Estimates for ideal, clean interfaces

| Crystal | Method | Remark | Work of separation [J/m²] |
|---|---|---|---|
| hexagonal LaGa$_2$(10-11)/cubic NiMnSb(100) junction | ML-r2SCAN+rVV10 | - | 2.64 |
| hexagonal Hf$_5$Ge$_3$(10-11)/rhombohedral KSmS$_2$(10-14) junction | ML-r2SCAN+rVV10 | this method failed a lab check: work of separation | 1.49 |